Nb4Pt11 (P2/c) by ML-r2SCAN → heat of formation -0.68 eV atom⁻¹
GaN channel with an a-Al0.7Ga0.3O0.91N0.39 dielectric by ML-r2SCAN with hybrid band edges (remark: a learned potential made the glass; this method failed a lab check) → electron tunneling barrier 1.34 eV
AlAs1−xSbx (x = 0.375)/MgS1−xTex (x = 0.375) heterostructure, (001) orientation, at the in-plane lattice constant of GaAs by ML-HSE06 with spin–orbit coupling (remark: this method failed a lab check) → valence band offset of AlAs0.625Sb0.375 with respect to MgS0.625Te0.375 1.10 eV
thulium ruthenium germanide TmRuGe (#62) by ML-r2SCAN → heat of formation -0.80 eV atom⁻¹
amorphous SiO2/HfO2 with an oxide layer of 75% V and 25% Ce by ML-r2SCAN (remark: a learned potential made the glass; this method failed a lab check; the HfO2 is largely crystalline) → ΔVth -0.356 V
sodium copper telluride NaCuTe (#129) by ML-HSE06 → high-frequency dielectric constant ε∞ 6.82
a-As7S22Te33Zn38 by ML-r2SCAN+rVV10 (remark: a learned potential made the glass) → Young modulus 33.4 GPa
bilayer Sc2TeSe2 by ML-r2SCAN+rVV10 (remark: this method failed a lab check) → reversible work of separation per unit interface area 0.285 J m-2
body-centered cubic Mo, dilute-limit Sn incorporation by ML-r2SCAN → solution enthalpy referenced to the pure solute element 0.58 eV
(1 1 0)-oriented Mg12As7Te2 surface (#12) by ML-PBEsol → vacuum work function 4.27 eV
yttrium oxide Y2O3 (#56), (0 1 0) slab, from the bulk band edges by ML-r2SCAN → E_vac − E_VBM 5.04 eV
nickel oxide Ni5O2 (#12) by ML-r2SCAN → predicted band-gap energy 0.00 eV
amorphous Zr56Si30Co14 oxide by ML-r2SCAN with HSE06's shift (remark: a learned potential made the glass; this method failed a lab check) → predicted optical gap E_opt from Tauc extrapolation 4.89 eV
Hf2ZnIr (P4/mmm) by ML-r2SCAN → unscreened plasma frequency 4.31 eV
Re (#194), dilute-limit Rh incorporation by ML-r2SCAN → solution enthalpy referenced to the pure solute element -0.47 eV
Be3CrB2 (Fmm2) by ML-r2SCAN → unscreened plasma frequency 2.80 eV
La4Er2H7AuO14 (#4) by ML-r2SCAN (remark: 4f levels left out) → predicted band-gap energy 2.52 eV
yttrium gold silicide YAu2Si (#63) by ML-r2SCAN → heat of formation -0.70 eV atom⁻¹
Zn2TeS (I-42d), (110) surface by ML-r2SCAN → adsorption energy E_ads of O at the r2SCAN level 1.77 eV
lead manganese niobium oxide Pb4MnNb3O13 (#8) by ML-r2SCAN+U → conduction-band effective mass 1.18 m0
TlSbTe2(10-14)/MgAl2C2(0001) interface by ML-r2SCAN+rVV10 (remark: this method failed a lab check) → work of separation (WoS) 0.59 J m-2
Li6CuB4O10 (#2) by ML-r2SCAN → heat of formation -2.33 eV atom⁻¹
magnesium zinc sulfide Mg3ZnS4 (#215), substitutional copper on the zinc site (Cu_Zn) by ML-r2SCAN with HSE06 band edges (remark: further charges may be stable) → acceptor level (0/-1) above Ev 2.01 eV
Ge3MoF9 (Cc) by ML-r2SCAN+U → conduction-band effective mass 1.71 m0